Estimates for ideal, clean interfaces

According to estimated r2SCAN+rVV10, B2 VTc (110)/tetragonal BaTiO3 (100) (remark: this method failed a lab check: work of separation) has a work of separation W_sep of 2.53 J m⁻².
According to estimated r2SCAN+rVV10, hexagonal K3P (10-10)/hexagonal MoSe2 (0001) has a work of separation W_sep of 0.38 J m⁻².
According to estimated r2SCAN+rVV10, tetragonal WB (112)/cubic GaN (100) (remark: this method failed a lab check: work of separation) has a work of separation W_sep of 4.69 J m⁻².
According to estimated r2SCAN+rVV10, hcp Lu (10-11)/orthorhombic La3TaO7 (001) (remark: this method failed a lab check: work of separation) has a work of separation W_sep of 2.18 J m⁻².
At the estimated r2SCAN+rVV10 level, rutile RuO2 (100)/α-SnWO4 (010) (remark: this method failed a lab check: work of separation) shows a work of separation W_sep of 0.45 J m⁻².
At the estimated r2SCAN+rVV10 level, the Zr-terminated CaZrO3 (010)/Rh (111) interface (remark: this method failed a lab check: a work of adhesion's change between two substrates) shows a work of separation W_sep of 1.7 J m⁻².
According to estimated r2SCAN+rVV10, fcc Rh (100)/hexagonal Pt2Ge (10-10) has a work of separation W_sep of 3.97 J m⁻².
At the estimated r2SCAN+rVV10 level, cubic Cu3Au (111)/cubic LaNi2 (111) shows a work of separation W_sep of 2.77 J m⁻².